Rough figures, taken from calculations and perturbed at random.

Next is C on O's site next to Sc on Hf's site in HfZrO4 (Pc, an ordered alloy), where approximate HSE puts the metastable charge-state transition level (-/2-) under the CBM at about 2.34 eV.
For the antimony impurity occupying silicon site 1 in plane 4, surrounded by 4 Si, at an amorphous Mo0.33Si0.67 contact on silicon (sample 2), the dopant segregation energy referenced to the bulk expected from approximate HSE06+SOC is -0.94 eV.
[approximate HSE] The Eb for (Mg_Zn–N_O)^{0} formed from Mg_Zn^{0} + N_O^{0} (isolated defects minus complex) for the N_O-Mg_Zn associate in zincite (ZnO) is about -0.2 eV.
In approximate r²SCAN, the metastable charge-state transition level (-/2-) referenced to the VBM associated with the Li_Ga-Li_Ga associate in β-Ga2O3 is 1.24 eV.
The value we adopt for the approximate HSE charge-state transition level (4-/6-) referenced to the VBM of the V_La-Ge_La associate in hexagonal La2O3 (remark: the host may rearrange around Ge_La–v_La(-4); Ge_La–v_La(-4) may not be converged; some electrons of Ge_La–v_La(-6) may be the host's own; Ge_La–v_La(-6) may not be converged; Ge_La–v_La can rearrange into a lower defect; the host may rearrange around Ge_La–v_La(-6)) is about 5.0 eV.
At the approximate r²SCAN level, the ΔE relative to the closest pair (lowest found, q = -3, d = 4.26 Å) for the V_Sn-F_O associate in rutile SnO2 (P42/mnm) (remark: F_O–v_Sn can rearrange into a lower defect) is 1.65 eV.
For the interface segregation energy with respect to a bulk-like site in In0.5Al0.5As for Ge replacing Al or In at the interface of In0.5Al0.5As grown on InP(001) (impurity sheet density 1.43×10¹⁴ cm⁻²), the approximate HSE value is -0.06 eV.
Our approximate HSE estimate of the Eb for (Te_Si–Zn_Si)^{+} formed from Te_Si^{2+} + Zn_Si^{-} (isolated defects minus complex) for the Zn_Si-Te_Si associate in c-Si is 1.8 eV.
For the migration energy barrier Em parallel to the (0 0 1) plane of Sb migration by the interstitial mechanism in BeO (P63mc, wurtzite, charge -1), approximate r²SCAN yields 1.0 eV.
Density functional theory with approximate HSE puts the metastable charge-state transition level (-/2-) under the CBM for interstitial H next to interstitial H in cubic Sc2O3 (Ia-3) at 3.32 eV.
Entry for Ag-vacancy-assisted migration of Ag-site Si in Ag (Fm-3m, fcc): approximate r²SCAN Eb(sol–vac) (attraction positive) = about 0.1 eV.
Going by approximate HSE, the charge-state transition level (+/0) under the CBM for P on Si's site next to Zn on Si's site in diamond cubic Si (Fd-3m) (remark: at or just beyond a band edge in HSE06) should be 0.6 eV.
When Cl migration by the vacancy mechanism in HfSiO4 (I41/amd, zircon-type, on O's site, paired with a vacancy of O, charge +3) is treated with approximate HSE, the highest solute-jump saddle-point energy Esp is about 3.53 eV.
Property: E_seg (from bulk Si); system: Pb replacing Ge or Si at the interface between Ge and the Si(110) substrate (impurity sheet density 1.59×10¹⁴ cm⁻²); approximate HSE value: 0.02 eV.
